Ir/F site exchange in F3Ir [Pm-3n, cubic] (charge: 0) was studied in ML-r²SCAN, where its energy to exchange two nearby atoms equals 5.20 eV.
BiZr/amorphous ZrO2 was studied in ML-r²SCAN (remark: a learned potential made the glass), where its unrelaxed work of separation equals 1.68 J/m².
amorphous P44Zr56 at 3.016 g/cm³ was studied in ML-r2SCAN+rVV10 (remark: a learned potential made the glass), where its formation energy equals -0.90 eV/atom.
A dilute Al solute in Pt [Fm-3m] was studied in ML-r²SCAN, where its heat of solution from its element equals -2.96 eV.
The (10-11) face of GaSnTaO6 [P-31c, trigonal] was studied in ML-r²SCAN, where its ionization energy equals 7.47 eV.
Within ML-r²SCAN, the (1 0 0) face of Nb3O7F [Cmm2, orthorhombic] is found to have an ionization energy of 7.56 eV.
Within ML-r2SCAN+rVV10, monolayer Bi2Te3 on Zn(0001) is found to have a unrelaxed work of separation of 0.45 J/m².
Within ML-r²SCAN, a neutral oxygen-site vacancy (V_O) in La6Rh9C3O14 [Fddd, orthorhombic] (O-rich) is found to have a formation energy of 3.93 eV.
Zn2Si5O12 [P1, triclinic] was studied in ML-HSE, where its estimated band gap equals 5.85 eV.
The (10-1) surface of Rb2SrAs2O7 [C2/c] (from the bulk band edges) was studied in ML-r2SCAN+U, where its ionization energy equals 6.48 eV.
a-SiO2/(Rb,Pr)Ox/a-HfO2 (Rb:Pr = 50:50 in the interlayer) was studied in ML-r²SCAN (remark: a learned potential made the glass; this method failed a lab check; the HfO2 is largely crystalline), where its threshold shift equals -1.330 V.
Within ML-RPBE, the (1 0 3) face of Tl3NiAg19Te6Se4 [I4mm, tetragonal] is found to have an adsorption energy of H by RPBE of 0.18 eV.
Within ML-HSE, Ca2MgMn6Mo3O18 [Pmc21, orthorhombic] is found to have an estimated band gap of 2.29 eV.
the WO3 (010)–Ni (001) interface was studied in ML-r2SCAN+rVV10 with HSE06 band edges, where its electron barrier equals -0.02 eV.
Within ML-r²SCAN, the (3 1 -1) face of Os13Ge2 [C2/m, monoclinic] is found to have a surface energy of 2.42 J/m².
Within ML-HSE, aluminum replacing zinc (Al_Zn) in Zn3TeSe2 [Cc, monoclinic] (remark: further charges may be stable) is found to have a transition level above valence band (+1/0) of 2.26 eV.
Within ML-r2SCAN+rVV10, CsGd2Ag3Se5 [Cmcm, orthorhombic] is found to have an estimated band gap of 1.60 eV.
Within ML-HSE06+SOC, the In0.0625Al0.6875Ga0.25As0.75Sb0.25–InP heterointerface on InP(001) (remark: this method failed a lab check) is found to have an electron barrier from the first layer into the second of -0.59 eV.
Mn3Al4Ge2 [Immm, orthorhombic] was studied in ML-r²SCAN, where its estimated band gap equals 0.00 eV.
largely disordered CaMn on amorphous ZrO2 with 2 O/nm² between them was studied in ML-r²SCAN (remark: a learned potential made the glass; this method failed a lab check), where its effective work function equals 3.50 eV.
Within ML-r2SCAN with HSE06 band edges, iron replacing barium (Fe_Ba) in LiBaAlAs2 [C2/m, monoclinic] (remark: further charges may be stable) is found to have a transition level above valence band (0/-1) of 0.99 eV.
Fd-3m YIr2 (110)/Fm-3m BaF2 (110) was studied in ML-r2SCAN+rVV10 (remark: this method failed a lab check), where its work of separation equals 1.10 J/m².
Ba2Cd(GaO3)2 [Ccce, orthorhombic] was studied in ML-r2SCAN0 (remark: without LO-TO splitting), where its highest zone-center phonon equals 766 cm⁻¹.
C5H6N2OS [P21/c] was studied in ML-r2SCAN+rVV10, where its electron effective mass equals 4.4 electron masses.